Machine-learning estimates, not calculations

crystal	space group	system	theory	remark	result
quartz (SiO2)	P3221	single H interstitial directly beside the Na_i defect	ML-HSE06	-	energy gain upon H_i(+1) + Na_i(+1) → H_i–Na_i(+2) -1.13 eV
monoclinic HfO2	-	interstitial Cu next to interstitial O	estimated HSE06	-	complex binding energy, Cu_i(+2) + O_i(0) → Cu_i–O_i(+2) 0.26 eV
zinc-blende CdTe	-	1NN complex of substitutional W on the Cd site with an extra Li atom between lattice sites	surrogate HSE06	shallow levels aren't counted	energy of the +3/+2 transition above the valence band top 0.3 eV
4H-SiC	P63mc	substitutional Au on the C site in the first coordination shell of a single Cd atom replacing Si	estimated HSE06	shallow levels aren't counted	0/-1 charge-state transition energy above the VBM 1.27 eV
α-Al2O3	-	P occupying one O site and the Na-on-Al substitution on neighbouring sites	ML-HSE06	shallow levels aren't counted	transition level above valence band (+3/+1) 2.04 eV
bixbyite Sc2O3	-	substitutional F on the O sublattice diffusing with a O vacancy with charge +1	ML-r2SCAN	-	migration energy 2.21 eV
2H-MoS2	P63/mmc	nearest-neighbor pair of an extra, interstitial chlorine atom and antimony in place of one molybdenum atom	surrogate HSE06	shallow levels aren't counted	energy of the 0/-1 transition above the valence band top 1.27 eV
monoclinic ZrO2	-	single Sr atom replacing Zr adjacent to the As-on-Zr substitution	ML-estimated HSE06	shallow levels aren't counted	-1/-3 level, VBM-referenced 3.62 eV
Si2N2O	Cmc21	migration of interstitial He, orthorhombic, charge -2	estimated HSE06	-	energy barrier for diffusion (excluding formation) 0.92 eV
wurtzite GaN	P63mc	As_N-Re_Ga pair	ML-HSE06	shallow levels aren't counted	thermodynamic +2/+1 level above the valence band 1.6 eV
In0.5Ga0.5As, with In and Ga in alternate (001) planes (the real alloy is mostly random)	-	P on As's site next to interstitial In	ML-predicted HSE06	-	stabilization energy of the pair in P_As(0) + In_i(+1) → P_As–In_i(+1) 0.26 eV
beta-Ga2O3	C2/m	Cu atom at an interstitial site beside a Sn_Ga substitution	ML-predicted HSE06	shallow levels aren't counted	transition level above valence band (+2/0) 3.58 eV
Hf0.5Zr0.5O2 in hafnia's polar orthorhombic form, with Hf and Zr in alternate (001) planes	-	nearest-neighbor pair of the O vacancy and Na replacing a Zr atom	ML-estimated HSE06	-	stabilization energy of the pair in Na_Zr(-3) + v_O(-2) → Na_Zr–v_O(-5) -0.43 eV
BeO	-	interstitial Lu atom, q = +3, wurtzite	surrogate r2SCAN	-	migration barrier 2.28 eV
wurtzite ZnO	-	+3 state of interstitial In	surrogate r2SCAN	-	migration barrier 1.08 eV
silicon	-	N_Si-Cu_i pair	estimated HSE06	-	binding energy with the Fermi level at mid-gap 1.15 eV
rutile TiO2	-	single Al atom replacing Ti in the first coordination shell of an interstitial C atom	estimated HSE06	shallow levels aren't counted	+1/0 ionization level above the VBM 2.44 eV
wurtzite AlN	P63mc	complex of substitutional Br on the N sublattice and Ga at an Al site	estimated HSE06	shallow levels aren't counted	transition level above valence band (+2/0) 4.15 eV
bixbyite In2O3	-	Zn substituting for In next to interstitial Fe	estimated HSE06	shallow levels aren't counted	transition level below conduction band (+3/+2) 2.44 eV
bixbyite Y2O3	-	In_Y substitution paired with a missing O atom	ML-HSE06	shallow levels aren't counted	+2/+1 ionization level above the VBM 3.16 eV
rutile GeO2	-	Ga occupying one Ge site and the Mg-on-Ge substitution side by side	estimated HSE06	-	binding energy (positive if they attract) (between neutral defects) 0.79 eV
diamond-cubic Ge	Fd-3m	Sb on Ge's site next to interstitial Li	ML-predicted HSE06	-	binding energy (attraction positive) for Sb_Ge(+1) + Li_i(+1) → Sb_Ge–Li_i(+2) -0.3 eV
rock-salt MgO	-	complex of substitutional La on the Mg sublattice and Na at a Mg site	ML-predicted HSE06	-	binding energy of the complex formed via La_Mg(+1) + Na_Mg(-1) → La_Mg–Na_Mg(0) 0.43 eV
hafnon (HfSiO4)	-	substitutional Re on the Si sublattice next to Sc substituting for Hf	ML-predicted HSE06	shallow levels aren't counted	ε(-2/-3) referenced to the valence band edge 6.78 eV
2H-WS2	-	C_W-Li_W pair	ML-predicted HSE06	-	fixed-charge binding energy (q = -3) 0.48 eV